ML-r²SCAN gives HfNi9P2 [P4/mmm, no. 123] an imaginary part of the interband dielectric function at 0.5 eV of 42.1. ML-r²SCAN predicts that Ta2NbRh2 [I4/mmm, no. 139] has a C44 of 83.1 GPa. ML-r²SCAN gives CaZnO2 [P3121] an ionic contribution to the dielectric constant of 10.4. ML-r2SCAN shifted to the HSE06 gap predicts that Ni2Ti3O8 [C2/m] has a predicted absorption threshold measured from the band-gap energy of 0.239 eV. ML-r2SCAN shifted to the HSE06 gap gives Sb6S13 [P21/m, no. 11] an ideal solar conversion efficiency of a 0.5 micron thick PV cell without phonon-assisted absorption of 20.0 %. ML-r2SCAN with HSE06's shift predicts that Zn0.58Si0.37Zr0.05O1.42 glass (remark: a learned potential made the glass; this method failed a lab check) has a refractive index at a wavelength of 633 nm of 1.756. ML-r²SCAN gives ScNi4Co5 [P4/mmm, no. 123] a CIE L* of 82.5. ML-r²SCAN predicts that CsSeO3F [P21/c, no. 14] has an energy spacing of the two uppermost valence bands of 0.000 eV.